Estimated by a model fitted to DFT

When a film of Co₂FeAl (111) on Li₂S (111) is calculated with surrogate r2SCAN+rVV10 (remark: this method failed a lab check: work of separation), the interfacial work of separation is 1.73 J m-2.